platinum palladium phosphide (Pt₂Pd₆P) (space group Pmmm, no. 47) / ML-r²SCAN / shear modulus: 42 GPa
Zn₆SiSn₂Ge₁₀ (space group P6̄2m, no. 189) / ML-r²SCAN / shear modulus: 37 GPa
lanthanum heptatantalate (space group P3₂, no. 145) / ML-r2SCAN+rVV10 / shear modulus: 75 GPa
zinc copper arsenide (Zn₆CuAs₃) (space group P4/mmm, no. 123) / ML-LDA / shear modulus: 26 GPa